Neural-network predictions for materials that may not exist (not first-principles results)

With ML-r²SCAN+rVV10, we obtain for HfGeSe4 (P2/m) an elastic stiffness constant C66 of 32 GPa.